Estimated by a model fitted to DFT

At the ML-estimated r²SCAN+rVV10 level, Ag (111) (Fm-3m) covered by NbSi2 (0001) (P6222) shows a work of separation of 2.41 J/m².
According to ML-estimated r²SCAN+rVV10, Ti9Se2 (010) (Pbam) covered by YNi2 (100) (Fd-3m) has a work of separation of 2.7 J/m².
At the ML-estimated r²SCAN+rVV10 level, InGaO3 (0001) (P63/mmc) covered by Na2O (111) (Fm-3m) shows a work of separation of 0.89 J/m².
At the ML-estimated r²SCAN+rVV10 level, SrMg2As2 (0001) (P-3m1) covered by ZrW2 (100) (Fd-3m) (remark: this method failed a lab check: work of separation) shows a work of separation of 2.46 J/m².
At the ML-estimated r²SCAN+rVV10 level, Hf3AlN (001) (Cmcm) covered by Pt2Si3 (0001) (P63/mmc) shows a work of separation of 3.47 J/m².
At the ML-estimated r²SCAN+rVV10 level, Fm-3m K2Te(111) on P3m1 CuScS2(11-20) shows a work of separation of 0.38 J/m².
According to ML-estimated r²SCAN+rVV10, Pt2Si3 (0001) (P63/mmc) covered by HfSi (001) (Pnma) has a work of separation of 3.12 J/m².
At the ML-estimated r²SCAN+rVV10 level, the CoAl (110)/TaN (001) (rock salt type) interface (remark: this method has passed no lab check, and failed one on pairs that react) shows a work of separation of 3.14 J/m².
At the ML-estimated r²SCAN+rVV10 level, AlAs (110) (F-43m) covered by InI (010) (Cmcm) shows a work of separation of 0.35 J/m².
According to ML-estimated r²SCAN+rVV10, Zr5Al3C (10-10) (P63/mcm) covered by Rh (110) (Fm-3m) has a work of separation of 5.11 J/m².
According to ML-estimated r²SCAN+rVV10, Fm-3m Cu(111) on R-3m CuInO2(01-12) (remark: this method failed a lab check: work of separation) has a work of separation of 1.46 J/m².
At the ML-estimated r²SCAN+rVV10 level, Fm-3m Ni(111) on I4/mmm Ba2ZnN2(001) (remark: this method failed a lab check: work of separation) shows a work of separation of 1.07 J/m².
According to ML-estimated r²SCAN+rVV10, Ag3PS4 (100) (Pmn21) covered by NdSe (100) (Fm-3m) (remark: this method failed a lab check: work of separation) has a work of separation of 1.2 J/m².
According to ML-estimated r²SCAN+rVV10, GeF2 (101) (P212121) covered by La2O2S (0001) (P-3m1) has a work of separation of 0.62 J/m².
According to ML-estimated r²SCAN+rVV10, TlCl (100) (Pm-3m) covered by CdO (100) (Fm-3m) has a work of separation of 0.33 J/m².
According to ML-estimated r²SCAN+rVV10, PrMg2 (111) (Fd-3m) covered by HoTl (111) (Pm-3m) has a work of separation of 1.9 J/m².
According to ML-estimated r²SCAN+rVV10, Cr (100) (Im-3m) covered by Hf2Si (211) (I4/mcm) has a work of separation of 3.18 J/m².
At the ML-estimated r²SCAN+rVV10 level, Ti2O3 (0001) (R-3c) covered by FeSn (10-10) (P6/mmm) shows a work of separation of 1.89 J/m².
According to ML-estimated r²SCAN+rVV10, Fm-3m Cu(100) on Fm-3m K2O(110) (remark: this method failed a lab check: work of separation) has a work of separation of 0.91 J/m².
According to ML-estimated r²SCAN+rVV10, Ar (100) (Fm-3m) covered by BeTe (100) (F-43m) has a work of separation of 0.14 J/m².
According to ML-estimated r²SCAN+rVV10, Mo2GaC (10-12) (P63/mmc) covered by NbSe2 (0001) (P63/mmc) has a work of separation of 1.56 J/m².
At the ML-estimated r²SCAN+rVV10 level, Pnma Co2Si(001) on P63/mmc Sc2O2S(0001) (remark: this method failed a lab check: work of separation) shows a work of separation of 0.99 J/m².
At the ML-estimated r²SCAN+rVV10 level, AgCoO2 (0001) (P63/mmc) covered by LaRh (010) (Cmcm) (remark: this method failed a lab check: work of separation) shows a work of separation of 2.8 J/m².
At the ML-estimated r²SCAN+rVV10 level, TbMg (111) (Pm-3m) covered by Rh (100) (Fm-3m) shows a work of separation of 4.3 J/m².
At the ML-estimated r²SCAN+rVV10 level, P4/nmm SrHCl(001) on Pm-3m SrTiO3(110) shows a work of separation of 0.33 J/m².
At the ML-estimated r²SCAN+rVV10 level, TiB2 (10-11) (P6/mmm) covered by Ti2AlN (0001) (P63/mmc) shows a work of separation of 4.72 J/m².
At the ML-estimated r²SCAN+rVV10 level, AlN (0001)A (P63mc) covered by BaF2 (111) (Fm-3m) shows a work of separation of 1.02 J/m².
According to ML-estimated r²SCAN+rVV10, Fddd RuAl2(111) on Ia-3 Pr2O3(110) has a work of separation of 1.74 J/m².
According to ML-estimated r²SCAN+rVV10, CaMg2Sb2 (0001) (P-3m1) covered by InGaP2 (100) (P-4m2) [zincblende (110)] has a work of separation of 0.89 J/m².
At the ML-estimated r²SCAN+rVV10 level, ScPt3 (111) (Pm-3m) covered by Hf2S (10-10) (P63/mmc) shows a work of separation of 3.12 J/m².
At the ML-estimated r²SCAN+rVV10 level, Fm-3m LaSe(100) on Pm-3m YbHg(110) shows a work of separation of 1.23 J/m².
According to ML-estimated r²SCAN+rVV10, YTaO4 (001) (P2/c) covered by YB2 (10-11) (P6/mmm) (remark: this method failed a lab check: work of separation) has a work of separation of 1.64 J/m².